Surrogate-model predictions for materials that may not exist (not calculations)

Compound & Theory & Remark & Electron barrier [eV] \\
\hline
monolayer HfS2 on Ru(11-20) & ML-r2SCAN+rVV10 with HSE06 band edges & this method failed a lab check & 0.63 \\
Td-WTe2–ML WSSe (S side down) interface & ML-r2SCAN+rVV10 with HSE06 band edges & this method failed a lab check & 0.59 \\
Bi(0001)–ML MoSe2 interface & ML-r2SCAN+rVV10 with HSE06 band edges & this method failed a lab check & 0.30 \\
Rh(100)–ML ZrNCl interface & ML-r2SCAN+rVV10 with HSE06 band edges & this method failed a lab check & 0.16 \\
Ir(111)–ML ZrNCl interface & ML-r2SCAN+rVV10 with HSE06 band edges & this method failed a lab check & 0.53 \\
Ta2Se–ML Bi2Te3 interface & ML-r2SCAN+rVV10 with HSE06 band edges & this method failed a lab check & -0.73 \\
HfN(100)–ML α-In2Se3 (octahedral In down) interface & ML-r2SCAN+rVV10 with HSE06 band edges & this method failed a lab check & -0.43 \\
Ti(0001)–ML MoSe2 interface & ML-r2SCAN+rVV10 with HSE06 band edges & this method failed a lab check & 0.78 \\
monolayer HfSe2 on TiSe2 & ML-r2SCAN+rVV10 with HSE06 band edges & this method failed a lab check & 0.66 \\
MoSi2(110)–ML PtS2 interface & ML-r2SCAN+rVV10 with HSE06 band edges & this method failed a lab check & 1.01 \\
In(101)–ML h-BN interface & ML-r2SCAN+rVV10 with HSE06 band edges & this method failed a lab check & 2.52 \\
WSi2(110)–ML SnSe interface & ML-r2SCAN+rVV10 with HSE06 band edges & this method failed a lab check & 0.58 \\